Surrogate-model predictions

At the surrogate HSE06 level, the nearest-neighbour configuration of interstitial O and Mn substituting for Ga in β-Ga2O3 shows a neutral complex dissociation energy of 0.52 eV.
At the estimated HSE06 level, B on Al's site next to interstitial Cl in wurtzite AlN shows a charge-conserving binding energy for B_Al(0) + Cl_i(+1) → B_Al–Cl_i(+1) of 1.33 eV.
According to surrogate HSE06, the Co_i-N_i complex in monoclinic HfO2 (remark: shallow levels aren't counted) has a ε(-1/-2) above the valence band maximum of 3.59 eV.
At the ML-HSE06 level, the nearest-neighbour configuration of Fe substituting for Al and F on the O sublattice in alpha-Al2O3 (space group R-3c) shows a binding energy (positive if they attract) (F_O(-1) + Fe_Al(-1) → F_O–Fe_Al(-2)) of 1.5 eV.
At the surrogate HSE06 level, C on N's site next to F on N's site in BN (space group F-43m) shows a binding energy for C_N(-1) + F_N(+2) → C_N–F_N(+1) of 1.95 eV.
At the surrogate HSE06 level, gallium at a phosphorus site next to an extra, interstitial cobalt atom in zinc-blende InP (space group F-43m) shows a binding energy (positive if they attract) (between neutral defects) of 1.5 eV.
At the ML-HSE06 level, Cl substituting for Ge and Zn substituting for Ge side by side in germanium (remark: shallow levels aren't counted) shows a ε(0/-1) − E_V of 0.67 eV.
At the surrogate HSE06 level, one Mn atom in place of a host Zn atom as a nearest neighbour of substitutional Sc on the Ga site in InGaZnO4 (space group P2/m) (an ordered alloy) shows a binding energy (positive if they attract) (Mn_Zn(+1) + Sc_Ga(0) → Mn_Zn–Sc_Ga(+1)) of 0.11 eV.
According to ML-estimated HSE06, the 1NN complex of the Cr interstitial with S occupying one C site in 4H-SiC has a binding energy evaluated at mid-gap of -0.61 eV.
According to ML-r2SCAN, Mn migration by the interstitial mechanism in TiO2 (space group P42/mnm) (rutile, charge +4) has a migration barrier of 1.29 eV.
According to ML-estimated HSE06, a complex of Nb substituting for Zn and a Zn vacancy in wurtzite ZnO has a binding energy (attraction positive) for Nb_Zn(+2) + v_Zn(-2) → Nb_Zn–v_Zn(0) of 2.36 eV.
According to surrogate HSE06, the Na interstitial immediately neighbouring Ca on the Si sublattice in α-quartz SiO2 (space group P3221) has a pair binding energy (Ca_Si(0) + Na_i(+1) → Ca_Si–Na_i(+1)) of 1.09 eV.
According to ML-HSE06, niobium at an indium site beside cadmium substituting for indium in bixbyite In2O3 (space group Ia-3) has an energy lowering upon pairing, Cd_In(0) + Nb_In(+2) → Cd_In–Nb_In(+2) of 0.42 eV.
At the estimated HSE06 level, Na on Si's site next to Zn on Hf's site in hafnon (HfSiO4) (remark: shallow levels aren't counted) shows a transition level above valence band (-4/-5) of 3.62 eV.
According to estimated HSE06, a nearest-neighbor pair of a Cr_i interstitial and silicon in place of one arsenic atom in cubic GaAs has an association energy for Si_As(-1) + Cr_i(+1) → Si_As–Cr_i(0) of 0.56 eV.
At the estimated HSE06 level, a complex of Ba substituting for Zr and a Ge_Zr substitution in m-ZrO2 (remark: shallow levels aren't counted) shows a E(+1/0) − E_VBM of 0.65 eV.